Estimated by a model fitted to DFT

ML-estimated r2SCAN+rVV10 gives P6/mmm LaCu2(0001) on P63/m Ti3Se4(11-20) a work of separation of 1.4 J/m².
ML-estimated r2SCAN+rVV10 predicts that Ca(100) [Fm-3m] on top of MnTe(10-12) [P63/mmc] (remark: this method failed a lab check: work of separation) has a work of separation of 1.41 J/m².
ML-estimated r2SCAN+rVV10 predicts that Ag2SO4(001) [Fddd] on top of ZnSe(110) [F-43m] has a work of separation of 0.6 J/m².
ML-estimated r2SCAN+rVV10 gives Au(100) [Fm-3m] on top of Ge2ON2(100) [Cmc21] (remark: this method failed a lab check: work of separation) a work of separation of 1.88 J/m².
ML-estimated r2SCAN+rVV10 predicts that Rh2P(100) [Fm-3m] on top of CrB4(101) [Pnnm] has a work of separation of 4.62 J/m².
ML-estimated r2SCAN+rVV10 predicts that Gd2BiO2(001) [I4/mmm] on top of CaHI(001) [P4/nmm] (remark: this method failed a lab check: work of separation) has a work of separation of 0.78 J/m².
ML-estimated r2SCAN+rVV10 predicts that NiSb(0001) [P63/mmc] on top of Co(0001) [P63/mmc] has a work of separation of 3.43 J/m².
ML-estimated r2SCAN+rVV10 gives MnAl(001) [P4/mmm] on top of KPrTe2(0001) [R-3m] (remark: this method failed a lab check: work of separation) a work of separation of 0.35 J/m².
ML-estimated r2SCAN+rVV10 predicts that TlAgTe(001) [Pnma] on top of TeO2(101) [P41212] has a work of separation of 0.61 J/m².
ML-estimated r2SCAN+rVV10 predicts that ZrB2(10-11) [P6/mmm] on top of Al(111) [Fm-3m] has a work of separation of 2.68 J/m².
ML-estimated r2SCAN+rVV10 gives Ag2SO4(001) [Fddd] on top of BiTaO4(010) [Pnna] a work of separation of 0.38 J/m².
ML-estimated r2SCAN+rVV10 gives NaF(100) [Fm-3m] on top of LaP(100) [Fm-3m] a work of separation of 0.38 J/m².
ML-estimated r2SCAN+rVV10 predicts that Na(111) [Im-3m] on top of CoGa(111) [Pm-3m] has a work of separation of 1.5 J/m².
ML-estimated r2SCAN+rVV10 predicts that TaNi2(001) [I4/mmm] on top of RuSe2(100) [Pa-3] (remark: this method failed a lab check: work of separation) has a work of separation of 2.41 J/m².
ML-estimated r2SCAN+rVV10 gives LuMg(110) [Pm-3m] on top of YF3(111) [Pnma] (remark: this method failed a lab check: work of separation) a work of separation of 1.25 J/m².
ML-estimated r2SCAN+rVV10 predicts that I4/m Nb5Te4(110) on Pm-3m HfIr3(100) has a work of separation of 2.74 J/m².
ML-estimated r2SCAN+rVV10 gives Cmcm ScGe(111) on P-6m2 ZrTe(10-10) a work of separation of 0.78 J/m².
ML-estimated r2SCAN+rVV10 predicts that Nb(110) on B-ended AlB2(0001) (aluminium diboride structure) (remark: this method has passed no lab check, and failed one on pairs that react) has a work of separation of 5.07 J/m².
ML-estimated r2SCAN+rVV10 gives Ti5Se4(110) [I4/m] on top of Y2Ge2O7(001) [P43212] (remark: this method failed a lab check: work of separation) a work of separation of 1.05 J/m².
ML-estimated r2SCAN+rVV10 predicts that MnBi(10-10) [P63/mmc] on top of Mo3Ga(110) [Pm-3n] has a work of separation of 2.91 J/m².
ML-estimated r2SCAN+rVV10 gives Pnma ZrPtGe(001) on P63/m Nb3Se4(10-10) a work of separation of 1.65 J/m².
ML-estimated r2SCAN+rVV10 predicts that Dy(0001) [P63/mmc] on top of V3B4(112) [Immm] has a work of separation of 3.66 J/m².
ML-estimated r2SCAN+rVV10 predicts that FeSn(0001) [P6/mmm] on top of GaGeTe(0001) [R-3m] (remark: this method failed a lab check: work of separation) has a work of separation of 0.52 J/m².
ML-estimated r2SCAN+rVV10 gives Fm-3m Ag(110) on I4/mmm Rb2CaH4(001) (remark: this method failed a lab check: work of separation) a work of separation of 0.65 J/m².
ML-estimated r2SCAN+rVV10 gives P6/mmm SrAg5(10-10) on I4/mmm CaO2(001) (remark: this method failed a lab check: work of separation) a work of separation of 2.78 J/m².
ML-estimated r2SCAN+rVV10 predicts that Al2O3(0001) [R-3c] on top of CaMg2Sb2(0001) [P-3m1] has a work of separation of 2.36 J/m².
ML-estimated r2SCAN+rVV10 predicts that MgPd(110) [Pm-3m] on top of Mo2C(111) [Pbcn] has a work of separation of 2.91 J/m².
ML-estimated r2SCAN+rVV10 predicts that Fm-3m Co2MnSi(211) on Fm-3m NaCl(100) (remark: this method failed a lab check: work of separation) has a work of separation of 0.54 J/m².
ML-estimated r2SCAN+rVV10 gives W(110) [Im-3m] on top of TiB(101) [Pnma] a work of separation of 4.9 J/m².
ML-estimated r2SCAN+rVV10 gives Co2AlSi2(01-11) [P-3m1] on top of NiSi2(111) [Fm-3m] a work of separation of 2.28 J/m².
ML-estimated r2SCAN+rVV10 gives Ti(10-10) [P63/mmc] on top of Hf(10-11) [P63/mmc] a work of separation of 3.92 J/m².
ML-estimated r2SCAN+rVV10 gives ZnSe(110) [F-43m] on top of LaInO3(110) [Pnma] a work of separation of 0.71 J/m².